Surrogate-model predictions (not simulated directly)

1. Nd2PbTiO6 (P21/c, no. 14): ML-r2SCAN+U phonon free energy at 100 K 50.5 meV per atom
2. ScCdAgSeO5 (P1): ML-r2SCAN+U phonon free energy at 100 K 53.1 meV per atom
3. Ra2LaTaO6 (P2/c, no. 13): ML-DFT (r2SCAN) phonon free energy at 100 K 42.8 meV per atom
4. BeGe2P2 (P222, no. 16): ML-r2SCAN+rVV10 phonon free energy at 100 K 54.3 meV per atom
5. NaLaCoSO6 (P21, no. 4): ML-r2SCAN+U phonon free energy at 100 K 70.5 meV per atom
6. ZnP3O9 (Cc, no. 9): ML-DFT (r2SCAN) phonon free energy at 100 K 90.5 meV per atom
7. TlHSeO3 (P212121, no. 19): ML-DFT (r2SCAN) phonon free energy at 100 K 89.0 meV per atom
8. Sr2AgO2F (R-3m): ML-DFT (r2SCAN) phonon free energy at 100 K 35.9 meV per atom
9. PbIn2O4 (Ama2, no. 40): ML-DFT (r2SCAN) phonon free energy at 100 K 48.5 meV per atom
10. LiCuNi2V2O8 (C2/m): ML-r2SCAN+rVV10 phonon free energy at 100 K 68.0 meV per atom
11. BaAsF5 (P-1): ML-DFT (r2SCAN) phonon free energy at 100 K 39.5 meV per atom
12. RbHP3O2 (P21/c, no. 14): ML-DFT (r2SCAN) phonon free energy at 100 K 85.7 meV per atom
13. SrCl2F8 (P63/mcm, no. 193): ML-r2SCAN+rVV10 phonon free energy at 100 K 43.2 meV per atom
14. Pr3GaO6 (Cmc21, no. 36): ML-DFT (r2SCAN) phonon free energy at 100 K 54.7 meV per atom
15. AgGe2AsSe6 (C2/c): ML-r2SCAN+rVV10 phonon free energy at 100 K 17.9 meV per atom
16. TmHoO3 (Pnma, no. 62): ML-r2SCAN+U phonon free energy at 100 K 52.7 meV per atom